Surrogate-model predictions

formula  symmetry  system  functional  remark  result
corundum (alumina)  -  substitutional Sn on the Al site next to substitutional Ba on the Al site  surrogate HSE06 hybrid DFT  shallow levels aren't counted  transition level above valence band (+2/+1) 0.84 eV
4H-silicon carbide  -  interstitial C next to substitutional Lu on the C site  estimated HSE06 hybrid DFT  shallow levels aren't counted  transition level above valence band (+1/0) 1.87 eV
monoclinic HfO2  P21/c  Fe on Hf's site next to interstitial O  surrogate HSE06 hybrid DFT  shallow levels aren't counted  transition level above valence band (-1/-3) 2.72 eV
BN  F-43m  Mo on B's site next to S on N's site  surrogate HSE06 hybrid DFT  shallow levels aren't counted  transition level above valence band (+4/+3) 0.39 eV